Estimated by a model fitted to DFT

## AlAs (space group F-43m), interstitially diffusing W in the +1 charge state, zinc-blende
ML-estimated HSE06 results
migration enthalpy: 1.46 eV

## 3C-SiC, C-site Fe with an adjacent C vacancy with charge +2
ML-r2SCAN results
migration barrier: 5.91 eV

## CdTe (space group F-43m), S migration by the interstitial mechanism, zinc-blende, charge 0
surrogate r2SCAN results
migration barrier: 0.55 eV

## Ge, Ru in interstitial configuration, q = 0, diamond-cubic
ML-predicted HSE06 results
energy barrier for diffusion (excluding formation): 0.73 eV

## LiTaO3 (space group R3c), +3 state of W_i, rhombohedral
surrogate r2SCAN results
migration barrier: 2.5 eV

## Cu2O (space group Pn-3m), interstitial Cr atoms in charge state 0, cuprite
ML-estimated HSE06 results
diffusion barrier: 0.66 eV

## Al2O3 (space group R-3c), diffusing Te interstitials with charge 0, corundum
ML-estimated r2SCAN results
migration barrier: 1.5 eV

## ZnTe, C on Te moving with a neighbouring V_Te in the +2 charge state, zinc-blende
surrogate r2SCAN results
migration barrier: 1.62 eV

## TiO2 (space group P42/mnm), interstitial Pt diffusion, rutile, charge +4
ML-estimated r2SCAN results
migration barrier: 1.76 eV

## zinc-blende GaP (space group F-43m, no. 216), vanadium hopping between interstitial positions, 1+ charge state
ML-r²SCAN results
migration barrier: 1.04 eV

## zinc-blende InP, +2 state of the interstitial Ar atom
estimated r2SCAN results
diffusion barrier: 1.33 eV

## fluorite CaF2, -1 state of Sb on Ca moving with a neighbouring V_Ca
estimated r2SCAN results
migration barrier: 2.08 eV

## Sc2O3, Ge interstitial in charge state +4, bixbyite
ML-HSE06 results
activation energy for migration: 2.13 eV

## HfO2 (space group P21/c), interstitial Co, q = +1, monoclinic
ML-estimated r2SCAN results
migration barrier: 2.99 eV

## Ir, Na_Ir–V_Ir complex, fcc
ML-estimated r2SCAN results
energy barrier for diffusion (excluding formation): 2.59 eV

## ZnO (space group P63mc), N migration by the vacancy mechanism, wurtzite, on O's site, paired with a vacancy of O, charge -1
ML-predicted HSE06 results
kinetic barrier to long-range diffusion: 2.87 eV